# Neural-network predictions for materials that may not exist (not first-principles results)

According to ML-DFT-r2SCAN, Ca2NbN in Cmcm, orthorhombic (remark: without LO-TO splitting) has a top zone-centre optical mode of 573 cm⁻¹.
According to ML-r2SCAN+U, Ba2V3O8 in Pba2, orthorhombic (remark: without LO-TO splitting) has a top zone-centre optical mode of 884 cm⁻¹.
At the ML-r2SCAN+rVV10 level, Ge2P2S6 in Pc, monoclinic (remark: without LO-TO splitting) shows a top zone-centre optical mode of 613 cm⁻¹.
At the ML-DFT-r2SCAN level, Li8OBr3Cl3 in R-3m, rhombohedral (remark: without LO-TO splitting) shows a top zone-centre optical mode of 500 cm⁻¹.
At the ML-r2SCAN+U level, Sr2CoSbO6 in C2/m, monoclinic (remark: without LO-TO splitting) shows a top zone-centre optical mode of 763 cm⁻¹.
According to ML-r2SCAN+rVV10, SrBe4Te5 in C2/m (remark: without LO-TO splitting) has a top zone-centre optical mode of 561 cm⁻¹.
According to ML-DFT-r2SCAN, CuNbO3 in C2/m, monoclinic (remark: without LO-TO splitting) has a top zone-centre optical mode of 904 cm⁻¹.
At the ML-DFT-r2SCAN level, MgSiAs2 in Pna21, orthorhombic (remark: without LO-TO splitting) shows a top zone-centre optical mode of 400 cm⁻¹.
According to ML-DFT-r2SCAN, CaAlVP2O10 in R3, rhombohedral (remark: without LO-TO splitting) has a top zone-centre optical mode of 1146 cm⁻¹.
At the ML-DFT-r2SCAN level, LiBa4B3P6 in Im-3m, cubic (remark: without LO-TO splitting) shows a top zone-centre optical mode of 1068 cm⁻¹.
At the ML-r2SCAN+rVV10 level, HgMg3Se4 in P-4m2 (remark: without LO-TO splitting) shows a top zone-centre optical mode of 315 cm⁻¹.
At the ML-r2SCAN+U level, LiMnF5 in Pmmn, orthorhombic (remark: without LO-TO splitting) shows a top zone-centre optical mode of 729 cm⁻¹.
According to ML-DFT-r2SCAN, IrAsSe in Pca21, orthorhombic (remark: without LO-TO splitting) has a top zone-centre optical mode of 288 cm⁻¹.
At the ML-DFT-r2SCAN level, CaB2Se4 in Pbcn, orthorhombic (remark: without LO-TO splitting) shows a top zone-centre optical mode of 851 cm⁻¹.
According to ML-DFT-r2SCAN, PrOCl in P4/nmm, tetragonal (remark: without LO-TO splitting) has a top zone-centre optical mode of 480 cm⁻¹.
At the ML-r2SCAN+U level, CaAl2O4 in P-1 (remark: without LO-TO splitting) shows a top zone-centre optical mode of 904 cm⁻¹.
At the ML-r2SCAN+rVV10 level, Na2S2 in P-62m, hexagonal (remark: without LO-TO splitting) shows a top zone-centre optical mode of 491 cm⁻¹.
According to ML-HSEsol, Hg4BeTe5 in I-4, tetragonal (remark: without LO-TO splitting) has a top zone-centre optical mode of 431 cm⁻¹.
At the ML-DFT-r2SCAN level, Ac2GeMoO8 in I-4, tetragonal (remark: without LO-TO splitting) shows a top zone-centre optical mode of 857 cm⁻¹.
At the ML-r2SCAN+U level, RbMnICl2 in P21/m, monoclinic (remark: without LO-TO splitting) shows a top zone-centre optical mode of 291 cm⁻¹.
At the ML-DFT-r2SCAN level, Y2VSi12 in P6222, hexagonal (remark: without LO-TO splitting) shows a top zone-centre optical mode of 445 cm⁻¹.
According to ML-DFT-r2SCAN, CaPbO3 in Imma, orthorhombic (remark: without LO-TO splitting) has a top zone-centre optical mode of 613 cm⁻¹.
According to ML-B3LYP, ScIn2N3 in Pnma, orthorhombic (remark: without LO-TO splitting) has a top zone-centre optical mode of 679 cm⁻¹.
According to ML-r2SCAN+U, Sr2FeAlO5 in Cmc21 (remark: without LO-TO splitting) has a top zone-centre optical mode of 784 cm⁻¹.
According to ML-r2SCAN+U, InCoCl3 in P63/mmc, hexagonal (remark: without LO-TO splitting) has a top zone-centre optical mode of 285 cm⁻¹.
According to ML-DFT-r2SCAN, Tl2MnZr2Se6 in C2/m (remark: without LO-TO splitting) has a top zone-centre optical mode of 226 cm⁻¹.
At the ML-r2SCAN+rVV10 level, LiAuI4 in P21/c, monoclinic (remark: without LO-TO splitting) shows a top zone-centre optical mode of 238 cm⁻¹.
At the ML-r2SCAN+rVV10 level, ordered Ba0.25Sr1.75SnSe4 in C2/c, monoclinic (remark: without LO-TO splitting) shows a top zone-centre optical mode of 258 cm⁻¹.
At the ML-DFT-r2SCAN level, Y4Tl3BiB8O24 in Cm (remark: without LO-TO splitting) shows a top zone-centre optical mode of 1314 cm⁻¹.
At the ML-r2SCAN+rVV10 level, Hg2CdS3 in Cmc21, orthorhombic (remark: without LO-TO splitting) shows a top zone-centre optical mode of 297 cm⁻¹.
According to ML-DFT-PBEsol, LiSrPO4 in P63, hexagonal (remark: without LO-TO splitting) has a top zone-centre optical mode of 1089 cm⁻¹.
At the ML-DFT-r2SCAN level, AgScO2 in R3m, rhombohedral (remark: without LO-TO splitting) shows a top zone-centre optical mode of 619 cm⁻¹.